Crystal	Symmetry	Method	Result
BaMg₃₀ZnO₃₂	P4/mmm, no. 123	ML-r2SCAN	energy separation ΔE to the next valence band 0.040 eV
Rb3PaS8	I-4m2	ML-r2SCAN+rVV10	hole effective mass along c 2.75 m₀